# Predictions of a model fitted to DFT for real and hypothetical materials (not calculations)

ML-r2SCAN meta-GGA run on TlYMo2O8 (space group P4/nnc), at 300 K finished: isotopically pure lattice thermal conductivity = 1.20 W/(m K)